Estimated by a model fitted to DFT

When Pa-3 PdAs2(110) on P4mm BaTiO3(100) is calculated with ML-predicted r2SCAN+rVV10 (remark: this method failed a lab check: work of separation), the work of separation is 0.67 J/m².
We ran ML-predicted r2SCAN+rVV10 on the HfTe$_3$(001) [P2$_1$/m]/BaTiO$_3$(210) [P4mm] interface (remark: this method failed a lab check: work of separation) and found that its work of separation is 0.5 J/m².
We ran ML-predicted r2SCAN+rVV10 on Ce(001)/tetragonal zirconia-structured HfO$_2$(101) (remark: this method failed a lab check: a work of adhesion's change between two substrates) and found that its work of separation is 1.91 J/m².
We ran ML-predicted r2SCAN+rVV10 on the AlTi$_4$N$_3$(0001) [P6$_3$/mmc]/Er(0001) [P6$_3$/mmc] interface and found that its work of separation is 3.31 J/m².
When the Ge(111) [Fd$\bar{3}$m]/CaZn$_2$As$_2$(0001) [P$\bar{3}$m1] interface is calculated with ML-predicted r2SCAN+rVV10, the work of separation is 1.28 J/m².
When the TaMoN(001) [P4/nmm]/Zr(10$\bar{1}$0) [P6$_3$/mmc] interface is calculated with ML-predicted r2SCAN+rVV10, the work of separation is 2.76 J/m².
When the NiSb(10$\bar{1}$0) [P6$_3$/mmc]/MgTi$_2$O$_5$(110) [Cmcm] interface is calculated with ML-predicted r2SCAN+rVV10 (remark: this method failed a lab check: work of separation), the work of separation is 0.35 J/m².
When the TaO$_2$(100) [P4$_2$/mnm]/ZrSi(001) [Cmcm] interface is calculated with ML-predicted r2SCAN+rVV10, the work of separation is 2.12 J/m².
When the CaZnF$_4$(001) [I4$_1$/a]/Cu$_3$VS$_4$(100) [P$\bar{4}$3m] interface is calculated with ML-predicted r2SCAN+rVV10, the work of separation is 0.66 J/m².
We ran ML-predicted r2SCAN+rVV10 on Mg(0001)/IrSi(011) (remark: this method has passed no lab check, and failed one on pairs that react) and found that its work of separation is 2.31 J/m².
We ran ML-predicted r2SCAN+rVV10 on I4/mmm Ba2ZrS4(001) on Pnma Mg2SiO4(010) and found that its work of separation is 1.29 J/m².
When the YCu$_5$(10$\bar{1}$0) [P6/mmm]/Ti$_3$Al(0001) [P6$_3$/mmc] interface is calculated with ML-predicted r2SCAN+rVV10, the work of separation is 3.3 J/m².
When the YB$_4$(110) [P4/mbm]/Na(100) [Im$\bar{3}$m] interface is calculated with ML-predicted r2SCAN+rVV10, the work of separation is 1.72 J/m².
When the HoN(100) [Fm$\bar{3}$m]/BaO$_2$(001) [I4/mmm] interface is calculated with ML-predicted r2SCAN+rVV10, the work of separation is 1.08 J/m².
When P4/mmm TiAl(001) on Pnma TiB(001) is calculated with ML-predicted r2SCAN+rVV10, the work of separation is 4.69 J/m².
We ran ML-predicted r2SCAN+rVV10 on the CuSe$_2$(010) [Pnnm]/CoSi$_2$(111) [Fm$\bar{3}$m] interface and found that its work of separation is 1.14 J/m².